crystal & method & remark & n-type barrier height [eV] \\
\hline
ZrSiTe/GaS monolayer junction & ML-r2SCAN+rVV10 with HSE06 band edges & this method failed a lab check & 1.33 \\
1T-TaSe$_2$/WSi$_2$N$_4$ monolayer junction & ML-r2SCAN+rVV10 with HSE06 band edges & this method failed a lab check & 2.01 \\
Co(10$\bar{1}$0)/Bi$_2$Te$_3$ monolayer junction & ML-r2SCAN+rVV10 with HSE06 band edges & this method failed a lab check & -0.70 \\
Zn(10$\bar{1}$0)/PtS$_2$ monolayer junction & ML-r2SCAN+rVV10 with HSE06 band edges & this method failed a lab check & 0.78 \\
TaS$_2$/PtTe$_2$ monolayer junction & ML-r2SCAN+rVV10 with HSE06 band edges & this method failed a lab check & 1.05 \\
PdBi$_2$/ZrNCl monolayer junction & ML-r2SCAN+rVV10 with HSE06 band edges & this method failed a lab check & 0.14 \\
ZrC(100)/PtSe$_2$ monolayer junction & ML-r2SCAN+rVV10 with HSE06 band edges & this method failed a lab check & 0.49 \\
AuIn$_2$(111)/Bi$_2$Te$_3$ monolayer junction & ML-r2SCAN+rVV10 with HSE06 band edges & this method failed a lab check & -0.75 \\
Pd(110)/Bi$_2$Te$_3$ monolayer junction & ML-r2SCAN+rVV10 with HSE06 band edges & this method failed a lab check & -0.34 \\
ZrSiSe/HfS$_2$ monolayer junction & ML-r2SCAN+rVV10 with HSE06 band edges & this method failed a lab check & 0.29 \\
CoSi$_2$(111)/h-BN monolayer junction & ML-r2SCAN+rVV10 with HSE06 band edges & this method failed a lab check & 3.82 \\
VN(100)/WSi$_2$N$_4$ monolayer junction & ML-r2SCAN+rVV10 with HSE06 band edges & this method failed a lab check & 0.68 \\
monolayer PdSe2 on Pd(110) & ML-r2SCAN+rVV10 with HSE06 band edges & this method failed a lab check & 1.05 \\
monolayer SnSe2 on Cr(110) & ML-r2SCAN+rVV10 with HSE06 band edges & this method failed a lab check & 0.53 \\
As(0001)/SnS monolayer junction & ML-r2SCAN+rVV10 with HSE06 band edges & this method failed a lab check & 1.24 \\